Machine-learning estimates, not calculations

diamond cubic Si [Fd-3m], Pt on Si's site next to interstitial Co; estimated HSE06; E$_b$ (positive means attraction) for Pt$_{Si}$[-] + Co$_{i}$[0] ⇌ (Pt$_{Si}$–Co$_{i}$)[-]: 1.22 eV
GaN (gallium nitride), vacancy–lithium complex (V$_{Ga}$–Li$_{Ga}$); estimated HSE06; E$_b$ (positive means attraction) for Li$_{Ga}$[2-] + V$_{Ga}$[0] ⇌ (Li$_{Ga}$–V$_{Ga}$)[2-]: 0.45 eV
h-BN [P6$_3$/mmc, #194], copper–chlorine complex (Cu$_{i}$–Cl$_{N}$); ML-HSE06 (remark: shallow levels aren't counted); trap depth E$_c$ − E$_t$ (+/0): 1.01 eV
sapphire (Al$_2$O$_3$), fluorine–silver complex (F$_{i}$–Ag$_{Al}$); ML-estimated HSE06 (remark: shallow levels aren't counted); trap level E$_t$ − E$_v$ (+/0): 0.61 eV
beta-Ga2O3 [C2/m], In on Ga's site next to Li on Ga's site; ML-predicted HSE06; E$_b$ (positive means attraction) for Fermi level at the host's own trapped hole's level: 0.09 eV
zinc-blende SiGe [F-43m], As on Si's site next to Zn on Si's site, an ordered alloy; ML-estimated HSE06; E$_b$ (positive means attraction) for As$_{Si}$[+] + Zn$_{Si}$[-] ⇌ (As$_{Si}$–Zn$_{Si}$)[0]: 0.38 eV
baddeleyite-type HfO$_2$, tantalum–niobium complex (Ta$_{Hf}$–Nb$_{Hf}$); ML-HSE06; E$_b$ (positive means attraction) for Nb$_{Hf}$[-] + Ta$_{Hf}$[-] ⇌ (Nb$_{Hf}$–Ta$_{Hf}$)[2-]: -0.07 eV
baddeleyite (ZrO$_2$), phosphorus–manganese complex (P$_{O}$–Mn$_{Zr}$); ML-predicted HSE06; E$_b$ (positive means attraction) for Fermi level at the conduction band minimum: -0.06 eV